Estimated by a model fitted to DFT

{"compound": "Pm-3m ScRh3(100) on I-42d AgGaS2(101)", "method": "surrogate r2SCAN+rVV10", "remark": "this method failed a lab check: work of separation", "work of interfacial separation [J m⁻²]": 2.42}
{"compound": "monoclinic NbSb₂(201̄)/rhombohedral Sb(0001)", "method": "surrogate r2SCAN+rVV10", "work of interfacial separation [J m⁻²]": 0.58}
{"compound": "trigonal SrMg₂Bi₂(0001)/cubic CsF(110)", "method": "surrogate r2SCAN+rVV10", "work of interfacial separation [J m⁻²]": 0.77}
{"compound": "monoclinic TaAs₂(201̄)/hexagonal ScB₂(112̄0)", "method": "surrogate r2SCAN+rVV10", "work of interfacial separation [J m⁻²]": 2.38}
{"compound": "orthorhombic PtGe₂(110)/fcc Cu(100)", "method": "surrogate r2SCAN+rVV10", "work of interfacial separation [J m⁻²]": 2.28}
{"compound": "P4/mmm FePt(001) on Fd-3m LaMg2(100)", "method": "surrogate r2SCAN+rVV10", "work of interfacial separation [J m⁻²]": 3.5}
{"compound": "Cmcm Sr2Ta2O7(010) on P-1 Nb2Se9(001)", "method": "surrogate r2SCAN+rVV10", "work of interfacial separation [J m⁻²]": 0.18}
{"compound": "cubic MgAg(100)/X₁-La₂SiO₅(010)", "method": "surrogate r2SCAN+rVV10", "remark": "this method failed a lab check: work of separation", "work of interfacial separation [J m⁻²]": 0.89}
{"compound": "cubic PbTe(110)/cubic MgSe₂(110)", "method": "surrogate r2SCAN+rVV10", "work of interfacial separation [J m⁻²]": 0.8}
{"compound": "rhombohedral LiPb(112̄0)/cubic BaZrO₃(110)", "method": "surrogate r2SCAN+rVV10", "remark": "this method failed a lab check: work of separation", "work of interfacial separation [J m⁻²]": 0.96}
{"compound": "Pnma Ru2Si(001) on P4/mmm Ca3BN3(110)", "method": "surrogate r2SCAN+rVV10", "remark": "this method failed a lab check: work of separation", "work of interfacial separation [J m⁻²]": 1.88}
{"compound": "cubic AcH₂(111)/fcc Au(100)", "method": "surrogate r2SCAN+rVV10", "work of interfacial separation [J m⁻²]": 2.35}
{"compound": "interface between Be(0001) and Si-terminated W5Si3-type Mo₅Si₃(110)", "method": "surrogate r2SCAN+rVV10", "remark": "this method has passed no lab check, and failed one on pairs that react", "work of separation (WoS) [J m⁻²]": 2.26}
{"compound": "tetragonal BaWO₄(101)/orthorhombic GeS(001)", "method": "surrogate r2SCAN+rVV10", "work of interfacial separation [J m⁻²]": 0.34}
{"compound": "I4/mcm Cr5B3(101) on Pm-3m SrTiO3(100)", "method": "surrogate r2SCAN+rVV10", "remark": "this method failed a lab check: work of separation", "work of interfacial separation [J m⁻²]": 2.88}
{"compound": "R-3 MgPdF6(0001) on P-3m1 SnS2(0001)", "method": "surrogate r2SCAN+rVV10", "work of interfacial separation [J m⁻²]": 0.28}
{"compound": "tetragonal ZrH₂(101)/orthorhombic SrHfO₃(010)", "method": "surrogate r2SCAN+rVV10", "remark": "this method failed a lab check: work of separation", "work of interfacial separation [J m⁻²]": 1.36}
{"compound": "cubic HfRu(111)/B2 HoMg(100)", "method": "surrogate r2SCAN+rVV10", "work of interfacial separation [J m⁻²]": 3.73}
{"compound": "hexagonal GaN(101̄0)/trigonal MgCl₂(0001)", "method": "surrogate r2SCAN+rVV10", "work of interfacial separation [J m⁻²]": 0.28}
{"compound": "tetragonal ZrO₂(101)/hexagonal LiO(0001)", "method": "surrogate r2SCAN+rVV10", "work of interfacial separation [J m⁻²]": 0.74}
{"compound": "orthorhombic Cr₃C₂(001)/cubic Ge(110)", "method": "surrogate r2SCAN+rVV10", "remark": "this method failed a lab check: work of separation", "work of interfacial separation [J m⁻²]": 3.15}
{"compound": "P6/mmm ScB2(10-11) on Cmcm TiSi2(021)", "method": "surrogate r2SCAN+rVV10", "work of interfacial separation [J m⁻²]": 2.8}
{"compound": "tetragonal TiAl(101)/monoclinic ZnSiO₃(110)", "method": "surrogate r2SCAN+rVV10", "remark": "this method failed a lab check: work of separation", "work of interfacial separation [J m⁻²]": 1.86}
{"compound": "P-3m1 SiTe2(0001) on R-3m GeSb2Te4(0001)", "method": "surrogate r2SCAN+rVV10", "remark": "this method failed a lab check: work of separation", "work of interfacial separation [J m⁻²]": 0.25}